Calculated results with some random noise added

The Se–vacancy pair moving on the Si sublattice in 4H-SiC (P6$_{3}$mc) (singly positive, unpaired electrons: 1) was studied in approximate r²SCAN, where its E$_{m}$ in the (0 0 1) plane equals 6.22 eV.
A Ta–Si defect pair (Ta$_{Hf}$–Si$_{Hf}$) in monoclinic HfO$_{2}$ (P2$_{1}$/c) was studied in approximate HSE06, where its pairing energy (energy cost of separating the pair) for Si$_{Hf}^{0}$ + Ta$_{Hf}^{+}$ → (Si$_{Hf}$–Ta$_{Hf}$)$^{+}$ equals 0.16 eV.